Machine-learning estimates for possibly hypothetical materials (not calculations):

With ML-DFT-r2SCAN, we obtain for Ga3RuPd4Sr2 [P-4m2, no. 115] a ħω_p,min of 2.10 eV. Calculations on Tl3Ga8Pt [R3m] with ML-DFT-r2SCAN yield a ħω_p,min of 5.02 eV. Calculations on Ir2PtAl8 [Cmmm] with ML-DFT-r2SCAN yield a ħω_p,min of 3.77 eV. With ML-DFT-r2SCAN, we obtain for Ir3Cr3S8 [R-3m, no. 166] a ħω_p,min of 1.01 eV. Calculations on GaAg3Zr [Cm, no. 8] with ML-DFT-r2SCAN yield a ħω_p,min of 3.28 eV. With ML-DFT-r2SCAN, we obtain for Ca8In2PtN3 [P-6m2] a ħω_p,min of 0.51 eV. With ML-DFT-r2SCAN, we obtain for ordered Ba0.25Sr0.75Zn2 [P3m1, no. 156] a ħω_p,min of 3.15 eV. With ML-DFT-r2SCAN, we obtain for Au5Ni4Sc [P-1, no. 2] a ħω_p,min of 3.01 eV. Calculations on Ti5BAs3 [P6_3/mcm, no. 193] with ML-DFT-r2SCAN yield a ħω_p,min of 2.02 eV. Calculations on Ru4LaSb3 [P4/mmm, no. 123] with ML-DFT-r2SCAN yield a ħω_p,min of 3.03 eV. With ML-r2SCAN+rVV10, we obtain for TaV3Te8 [P-6m2] a ħω_p,min of 0.41 eV. With ML-DFT-r2SCAN, we obtain for Pt2Mo5Nb5Ta8 [C2/c, no. 15] a ħω_p,min of 3.55 eV.